Estimates for ideal, clean interfaces

Q: What does ML-estimated r²SCAN+rVV10 give for a cubic HfO2(110)/orthorhombic Si2N2O(100) junction?
A: The work of separation (WoS) is 2.61 J/m2.

Task: estimate the ML-estimated r²SCAN+rVV10 result for a B35 CoSn(0001)/monoclinic NbAs2(20-1) junction.
Answer: work of separation (WoS) 2.76 J/m2